ML-DFT (r2SCAN) predicts that the W(Cl) alloy at 700 K has a free energy of segregation to grain boundaries of -2.8 eV.
ML-HSE06+SOC predicts that In0.6875Ga0.3125As/GaAs0.6875Sb0.3125 on In0.375Al0.625As(001) (remark: this method failed a lab check) has a hole barrier from the first layer into the second of -0.2 eV.
ML-HSE06 on a learned potential's paths gives S migration by the vacancy mechanism in NH4RbSO4 in Pnma (charge: 3, path: the easiest) a migration barrier of 1.4 eV.
ML-r2SCAN on a learned potential's paths gives O migration by the vacancy mechanism in CuFe2O4 in Fd-3m (charge: -2, path: the easiest) a migration barrier of 0.8 eV.
ML-r2SCAN, quasi-harmonic to first order predicts that MgSiF6 in R-3 has a mean linear thermal expansion at 300 K by r2SCAN of 22 10⁻⁶/K.
ML-DFT (r2SCAN) gives a (101)-oriented surface of ytterbium iron germanide (YbFe2Ge2) in I4/mmm, No. 139 a surface energy of 1.5 J/m².
ML-r2SCAN with HSE06 band edges gives the 4H-SiC (0001)/ScAu interface (remark: this method failed a lab check) an electron barrier of 1.5 eV.
ML-DFT (r2SCAN) gives strontium niobium nitride (Sr3NbN3) in Cmcm, No. 63 a mean electron effective mass of 0.9 electron masses.